| compound | symmetry | case | functional | remark | result |
|---|---|---|---|---|---|
| tetragonal Sr2CaN2 | I4/mmm | interstitial N | ML-HSE | further charges may be stable | transition level above valence band (+1/0) 0.9 eV |
| Ag2Au5Ga | Pbam | - | ML-r²SCAN | - | energy of formation -0.1 eV per atom |
| orthorhombic Ba5SrPd | Immm | - | ML-r²SCAN | - | plasma frequency 1.6 eV |
| rhombohedral KYS2(0001) deposited on tetragonal copper gallium sulfide (101), lattice match 2 | - | - | ML-r2SCAN+rVV10 with HSE06 band edges | - | valence offset (film less substrate) 1.8 eV |
| rhombohedral TlAgS2(01-12) surface | R-3m | - | ML-r²SCAN | - | work function 5.5 eV |
| amorphous W–Ga–O (23.7 at.% W, 2.1 at.% Ga and 74.2 at.% O) | - | - | ML-r2SCAN+rVV10 | a learned potential made the glass | formation energy -2.2 eV/atom |
| rhombohedral CdGe3Se4 | R3m | - | ML-r2SCAN+rVV10 | - | bulk modulus 39 GPa |
| cubic YZn(110) on top of cubic lead titanate (100) | - | - | ML-r2SCAN+rVV10 with HSE06 band edges | this method failed a lab check | electron barrier 0.1 eV |
| HgAl4As4Se | R3m | (11-20) surface, from the bulk band edges | ML-HSE | - | ionization potential 5.7 eV |
| trigonal MgCdTe2 | P3m1 | Al on the Mg site, in the growth that favours it most | ML-r2SCAN+rVV10 with HSE06 band edges | further charges may be stable | formation energy with Fermi level in mid gap 0.0 eV |
| Ga0.9375In0.0625As/Ga0.0625Al0.9375As heterostructure, pseudomorphic on GaP(001) | - | - | ML-HSE06+SOC | this method failed a lab check | electron barrier from the first layer into the second -0.3 eV |
| monoclinic Ca3NiSb2O9 | P2/m | - | ML-r2SCAN+U | - | hole mass 2.6 m_e |
| Ga2Co2Ni3Pd3Au2 | P6/mmm | - | ML-r²SCAN | - | estimated band gap 0.0 eV |
| (Sr,Nb)Ox-inserted amorphous SiO2/HfO2 (inserted cations: 75% Sr, 25% Nb) | - | - | ML-r²SCAN | a learned potential made the glass; this method failed a lab check; the HfO2 is largely crystalline | threshold shift -0.96 V |
| chalcopyrite BeSiP2 | - | - | ML-r2SCAN and r2SCAN+rVV10 | - | static permittivity 10 |
| orthorhombic BaLaGa3O7 | Cmm2 | at 300 K | ML-r²SCAN | - | isotopically pure lattice thermal conductivity 1.7 W/(m K) |
| hexagonal CsTaMoN4 | P63 | - | ML-r2SCAN+rVV10 | - | bulk modulus 41 GPa |
| trigonal InAlWO6 | P321 | - | ML-r2SCAN+rVV10 | - | mean electron mass 1.6 electron masses |
| tetragonal La6Si3N2 | I4/mmm | - | ML-HSE | - | estimated band gap 0.0 eV |
| Fm-3m Pt(110) on Cmcm CaAg(001) | - | - | ML-r2SCAN+rVV10 | this method failed a lab check | work of separation 3.7 J/m² |
| monoclinic La3Ta2O10 | C2/m | - | ML-HSE | - | energy of formation -3.2 eV per atom |
| amorphous GaGeS (atomic ratio Ga:Ge:S = 8:14:78) | - | - | an ML model of a learned potential | - | density 2.4 g/cm³ |
| SrCa3Mg2Se2O12 | C2/m | - | ML-r²SCAN | - | electronic permittivity by r2SCAN 3.6 |
| orthorhombic CaZr2N3(101) surface | Pnma | - | ML-r²SCAN | - | work function 1.8 eV |
| tetragonal LuTaO4 | I41/a | N on the Lu site | ML-HSE | further charges may be stable | transition level above valence band (0/-1) 2.8 eV |
| monoclinic KHf4Ta2N9 | C2/m | neutral N vacancy, N-rich | ML-r²SCAN | - | defect formation energy 3.4 eV |
| cubic iron(110)/orthorhombic bismuth vanadate (010) stack, lattice match 2 | - | - | ML-r2SCAN+rVV10 | this method failed a lab check | work of separation 1.7 J/m² |
| FeCoB glass (atomic ratio Fe:Co:B = 49:22:29) | - | - | ML-r²SCAN | a learned potential made the glass | formation energy 0.0 eV/atom |
| monoclinic VCo9Cl12O2 | C2/c | - | ML-HSE06, on the structure from r2SCAN | - | electronic permittivity 3.6 |
| NaLiThTe3 | Cmcm | - | ML-r2SCAN+rVV10 | - | hole mass 1.1 m_e |
| monoclinic MgGaF5 | C2/c | - | ML-HSE | - | electronic permittivity 2.0 |
| amorphous Sn–Zn–Hf–Si–O (23.6 at.% Sn, 5.6 at.% Zn, 4.9 at.% Hf, 1.1 at.% Si and 64.8 at.% O) | - | - | ML-r2SCAN+rVV10 | a learned potential made the glass | density 6.8 g/cm³ |